# A fitted model's guesses (not simulated directly)

Formula	Theory	Remark	n-type Schottky barrier height [eV]
ZrNi3 in contact with InGaP2(001)	ML-r2SCAN with HSE06 band edges	this method failed a lab check	0.72